## Lu4Tl4SbAs7 in F-43m, tantalum substitutional on thallium
ML-HSE06 hybrid DFT results
remark: further charges may be stable
transition level above valence band (0/-1): 0.5 eV

## NbMnFe in Imma
ML-r2SCAN meta-GGA results
predicted band gap: 0.0 eV